Estimated by a model fitted to DFT

{"compound": "diamond-cubic Ge", "space_group": "Fd-3m", "system": "Ga_Ge-Pd_Ge pair", "method": "ML-predicted HSE06", "charge-neutral pair binding energy [eV]": 0.58}
{"compound": "orthorhombic Si2N2O", "system": "Cu_Si-Be_i complex", "method": "ML-HSE06", "remark": "shallow levels aren't counted", "thermodynamic +1/0 level above the valence band [eV]": 1.67}
{"compound": "GaP", "space_group": "F-43m", "system": "mobile interstitial As carrying total charge 0, zinc-blende", "method": "estimated r2SCAN", "migration enthalpy [eV]": 0.56}
{"compound": "litharge-type SnO", "system": "complex of Zn substituting for Sn and Hf substituting for Sn at nearest-neighbour separation", "method": "ML-predicted HSE06", "fixed-charge binding energy for Hf_Sn(0) + Zn_Sn(0) → Hf_Sn–Zn_Sn(0) [eV]": 0.12}
{"compound": "zinc-blende GaAs", "space_group": "F-43m", "system": "Na_Ga-Si_As pair", "method": "surrogate HSE06", "binding energy for Na_Ga(0) + Si_As(-1) → Na_Ga–Si_As(-1) [eV]": 0.43}
{"compound": "crystalline InGaZnO4, with Ga and Zn ordered in rows", "system": "interstitial N adjacent to one H atom in an interstitial position", "method": "estimated HSE06", "remark": "shallow levels aren't counted", "ε(+2/+1) referenced to the valence band edge [eV]": 1.27}
{"compound": "3C-SiC", "space_group": "F-43m", "system": "Cl_Si-Cr_i complex", "method": "estimated HSE06", "remark": "shallow levels aren't counted", "E(0/-1) − E_VBM [eV]": 2.21}
{"compound": "2H-WS2", "system": "lanthanum at a tungsten site paired with a phosphorus atom occupying a tungsten site", "method": "ML-HSE06", "energy released by the reaction La_W(-2) + P_W(-1) → La_W–P_W(-3) [eV]": -0.31}
{"compound": "diamond cubic Si", "space_group": "Fd-3m", "system": "interstitial Co next to interstitial N", "method": "surrogate HSE06", "remark": "shallow levels aren't counted", "E(+1/0) − E_VBM [eV]": 0.19}
{"compound": "TiO2", "system": "Ga atom at an interstitial site [+1], rutile", "method": "surrogate HSE06", "hopping barrier for long-range diffusion [eV]": 0.81}
{"compound": "Sc2O3", "space_group": "Ia-3", "system": "Pt interstitial in the +4 charge state, bixbyite", "method": "ML-estimated HSE06", "activation energy for migration [eV]": 2.33}
{"compound": "β-Si3N4", "system": "substitutional Mg on the Si sublattice paired with a Nb atom occupying a Si site", "method": "ML-predicted HSE06", "neutral-state association energy [eV]": 3.58}
{"compound": "zircon-type HfSiO4", "system": "Sr occupying one Hf site next to one Cu atom in an interstitial position", "method": "estimated HSE06", "energy lowering upon pairing, Sr_Hf(-2) + Cu_i(+2) → Sr_Hf–Cu_i(0) [eV]": 2.12}
{"compound": "GeO2", "system": "Co interstitial in charge state +3, rutile", "method": "ML-r2SCAN", "long-range migration barrier [eV]": 2.13}
{"compound": "hexagonal La2O3", "system": "Nb_La substitutional defect immediately neighbouring one Na atom in an interstitial position", "method": "ML-predicted HSE06", "remark": "shallow levels aren't counted", "ε(+2/+1) referenced to the valence band edge [eV]": 3.78}
{"compound": "α-quartz SiO2", "system": "Zr-on-Si substitution as a nearest neighbour of the Sc-on-Si substitution", "method": "ML-estimated HSE06", "binding energy (attraction positive) for Sc_Si(+1) + Zr_Si(0) → Sc_Si–Zr_Si(+1) [eV]": 0.67}
{"compound": "cubic CaF2", "system": "Si on Ca's site next to interstitial N", "method": "ML-predicted HSE06", "remark": "shallow levels aren't counted", "E_C − ε(+1/-1) [eV]": 2.47}
{"compound": "wurtzite ZnO", "system": "Sb_Zn substitutional defect as a nearest neighbour of C on the O sublattice", "method": "ML-predicted HSE06", "binding energy, neutral complex from neutral partners [eV]": 2.27}
{"compound": "bulk 2H-WSe2", "system": "complex of As at a W site and a Mn_i interstitial", "method": "ML-predicted HSE06", "energy released by the reaction As_W(-1) + Mn_i(+1) → As_W–Mn_i(0) [eV]": 0.78}
{"compound": "CdTe", "space_group": "F-43m", "system": "Re migration by the interstitial mechanism, zinc-blende, charge 0", "method": "ML-estimated r2SCAN", "kinetic barrier to long-range diffusion [eV]": 0.8}
{"compound": "zinc-blende AlAs", "system": "Mn_i defect and the N_i defect side by side", "method": "ML-estimated HSE06", "remark": "shallow levels aren't counted", "position of the +2/+1 level above the VBM [eV]": 0.11}
{"compound": "monoclinic HfO2", "system": "extra, interstitial Na atom beside Zr at a Hf site", "method": "estimated HSE06", "binding energy (positive if they attract) (Zr_Hf(0) + Na_i(0) → Zr_Hf–Na_i(0)) [eV]": 0.33}
{"compound": "monoclinic ZrO2", "system": "Si_Zr-W_Zr pair", "method": "ML-HSE06", "binding energy for all-neutral constituents [eV]": 0.13}
{"compound": "cubic BN", "system": "interstitial Cu paired with one Zn atom in place of a host B atom at nearest-neighbour distance", "method": "ML-predicted HSE06", "remark": "shallow levels aren't counted", "+1/0 ionization level above the VBM [eV]": 2.06}
{"compound": "wurtzite GaN", "space_group": "P63mc", "system": "Si on the N sublattice immediately neighbouring a vacancy left by a missing Ga atom", "method": "estimated HSE06", "remark": "shallow levels aren't counted", "(-2/-3) level measured from the valence band maximum [eV]": 3.19}
{"compound": "β-Ga2O3", "system": "interstitial F adjacent to substitutional Ca on the Ga site", "method": "ML-predicted HSE06", "remark": "shallow levels aren't counted", "-1/-2 level relative to the VBM [eV]": 1.79}
{"compound": "Ag", "space_group": "Fm-3m", "system": "Nb on Ag moving with a neighbouring V_Ag, fcc", "method": "surrogate r2SCAN", "diffusion barrier [eV]": 0.64}
{"compound": "rhombohedral LaAlO3 (lanthanum aluminate)", "space_group": "R-3c, no. 167", "system": "diffusion of interstitial vanadium, rhombohedral, q=+3", "method": "ML-estimated DFT-HSE06", "migration barrier [eV]": 1.81}
{"compound": "rock-salt MgO", "system": "Hf_Mg-F_i complex", "method": "ML-HSE06", "binding energy of the pair in charge state +1 [eV]": 1.12}
{"compound": "rutile SnO2", "system": "Ni_i interstitial beside substitutional arsenic on the oxygen sublattice", "method": "ML-estimated HSE06", "complex binding energy with E_F at mid-gap [eV]": 0.45}
{"compound": "Au", "space_group": "Fm-3m", "system": "C_Au + V_Au complex, fcc", "method": "ML-estimated r2SCAN", "energy barrier for diffusion (excluding formation) [eV]": 0.45}
{"compound": "wurtzite AlN", "system": "C_Al substitutional defect next to one Te atom in place of a host N atom", "method": "ML-HSE06", "remark": "shallow levels aren't counted", "0/-1 ionization level above the VBM [eV]": 4.33}